# Neural-network predictions (not first-principles results)

- La2Mg3P (Pmm2): ML-r²SCAN product of resistivity and electron mean free path along the least favourable axis 42.2 ×10⁻¹⁶ Ω m²
- Y4O3 (R-3m): ML-r2SCAN+rVV10 product of resistivity and electron mean free path along the least favourable axis 65 ×10⁻¹⁶ Ω m²
- Cr3GeN (Cmcm): ML-r²SCAN product of resistivity and electron mean free path along the least favourable axis 45.7 ×10⁻¹⁶ Ω m²
- Ti3ZrHf2N6 (C2/m): ML-r²SCAN product of resistivity and electron mean free path along the least favourable axis 8.8 ×10⁻¹⁶ Ω m²
- Hf4C2SbCo (P-6m2): ML-r²SCAN product of resistivity and electron mean free path along the least favourable axis 56 ×10⁻¹⁶ Ω m²
- V4C2SbGa (P-6m2): ML-r²SCAN product of resistivity and electron mean free path along the least favourable axis 36.4 ×10⁻¹⁶ Ω m²
- Sc3RhCo2 (P4/mmm): ML-r²SCAN product of resistivity and electron mean free path along the least favourable axis 24.7 ×10⁻¹⁶ Ω m²
- Y2MgGe2 (C2/m): ML-r²SCAN product of resistivity and electron mean free path along the least favourable axis 53 ×10⁻¹⁶ Ω m²